compound  method  remark  work per unit area to separate the interface into two free surfaces [J/m2]
LaSF(001) with a hexagonal MoS$_2$(0001) overlayer, fit 2  ML-r2SCAN+rVV10  this method failed a lab check  0.31
BaHfN$_2$(001) with a BaNiF$_6$(11$\bar{2}$0) overlayer, fit 2  ML-r2SCAN+rVV10  this method failed a lab check  1.79
Hf$_2$S(0001) with a PbZrO$_3$(100) overlayer  ML-r2SCAN+rVV10  this method failed a lab check  2.35
Im-3m Nb(100) on P41212 TeO2(110), fit 2  ML-r2SCAN+rVV10  this method failed a lab check  4.62
Pm-3m FeRh(111) on Fm-3m Cu(100), fit 3  ML-r2SCAN+rVV10  this method failed a lab check  3.56
K$_2$PtS$_2$(001) with a LaCuO$_3$(01$\bar{1}$2) overlayer  ML-r2SCAN+rVV10  this method failed a lab check  1.49
TiSe(10$\bar{1}$0) with a RbPrSe$_2$(10$\bar{1}$1) overlayer  ML-r2SCAN+rVV10  this method failed a lab check  0.50
B3 ZnO(100) with a Ni$_3$S$_2$(10$\bar{1}$1) overlayer, fit 2  ML-r2SCAN+rVV10  this method failed a lab check  1.48
ZnSe(110) with a LaYO$_3$(100) overlayer  ML-r2SCAN+rVV10  this method failed a lab check  1.27
NaCl(100) with a VN(100) overlayer, fit 2  ML-r2SCAN+rVV10  this method failed a lab check  0.40
CaPtO$_3$(110) with a Mo$_3$Al$_2$C(110) overlayer  ML-r2SCAN+rVV10  this method failed a lab check  4.80
Cu(111) with a TiSi(001) overlayer, fit 2  ML-r2SCAN+rVV10  this method failed a lab check  2.92
SrSn$_2$As$_2$(0001) with a hexagonal Si$_3$N$_4$(10$\bar{1}$0) overlayer  ML-r2SCAN+rVV10  this method failed a lab check  1.21
MoSe$_2$(0001) with an YB$_6$(111) overlayer  ML-r2SCAN+rVV10  this method failed a lab check  0.42
P-43m Cu3TaTe4(100) on C2/c Li3TaO4(001)  ML-r2SCAN+rVV10  this method failed a lab check  0.68
Pm-3m MgAg(110) on Fm-3m InTe(100), fit 3  ML-r2SCAN+rVV10  this method failed a lab check  1.05